Output of a DFT surrogate for possibly hypothetical materials:

Hf2InP (space group R-3m) / ML-r2SCAN / worst-axis resistivity scaling figure of merit ρ0 × λ: 24.8 ×10⁻¹⁶ Ω m²
Sc-Ti-Pt compound Sc₄TiPt₅ (space group P4/mmm) / ML-r2SCAN / worst-axis resistivity scaling figure of merit ρ0 × λ: 13.7 ×10⁻¹⁶ Ω m²
Zr-W-Al compound ZrW₅Al₄ (space group P4/mmm) / ML-r2SCAN / worst-axis resistivity scaling figure of merit ρ0 × λ: 34.2 ×10⁻¹⁶ Ω m²
radium manganese chromium oxide (Ra₂MnCrO₆) (space group P4/mmm) / ML-r2SCAN+U / worst-axis resistivity scaling figure of merit ρ0 × λ: 156 ×10⁻¹⁶ Ω m²
Ba-Pd-Al compound Ba₃Pd₂Al₉ (space group Immm) / ML-r2SCAN / worst-axis resistivity scaling figure of merit ρ0 × λ: 36.1 ×10⁻¹⁶ Ω m²
Y-Pd-Sn compound Y₃Pd₂Sn₇ (space group Cmmm) / ML-r2SCAN / worst-axis resistivity scaling figure of merit ρ0 × λ: 47.0 ×10⁻¹⁶ Ω m²
ZrGeIrPd (space group P-3m1) / ML-r2SCAN / worst-axis resistivity scaling figure of merit ρ0 × λ: 29.5 ×10⁻¹⁶ Ω m²
Mn4Co8GeFe3 (space group P4/mmm) / ML-r2SCAN / worst-axis resistivity scaling figure of merit ρ0 × λ: 18.2 ×10⁻¹⁶ Ω m²
Ce-Rh-Zn compound CeRhZn (space group Pnma) / ML-r2SCAN / worst-axis resistivity scaling figure of merit ρ0 × λ: 27.1 ×10⁻¹⁶ Ω m²
Ca3InSe4 (space group Cmmm) / ML-r2SCAN+rVV10 / worst-axis resistivity scaling figure of merit ρ0 × λ: 76 ×10⁻¹⁶ Ω m²
Ba₁₂MgIn₇GePd₂ (space group P-3m1) / ML-r2SCAN / worst-axis resistivity scaling figure of merit ρ0 × λ: 60 ×10⁻¹⁶ Ω m²
Ca₄ZnSn₆PdRu (space group P-3m1) / ML-r2SCAN / worst-axis resistivity scaling figure of merit ρ0 × λ: 38.5 ×10⁻¹⁶ Ω m²
Y-Mg-Au-Ga compound YMg₂Au₄Ga (space group R-3m) / ML-r2SCAN / worst-axis resistivity scaling figure of merit ρ0 × λ: 16.2 ×10⁻¹⁶ Ω m²
WTeSe₄ (space group P2/m) / ML-r2SCAN+rVV10 / worst-axis resistivity scaling figure of merit ρ0 × λ: 322 ×10⁻¹⁶ Ω m²
Pd-Zn-In compound Pd₁₂Zn₃In (space group P4/mmm) / ML-r2SCAN / worst-axis resistivity scaling figure of merit ρ0 × λ: 10.5 ×10⁻¹⁶ Ω m²
NbBa2Ag (space group P4/mmm) / ML-r2SCAN / worst-axis resistivity scaling figure of merit ρ0 × λ: 34.8 ×10⁻¹⁶ Ω m²